{"formula": "CdCrF6 (10-11)", "sg": "R-3", "case": "from the bulk band edges", "xc": "ML-r2SCAN+U", "ionization energy [eV]": 8.7}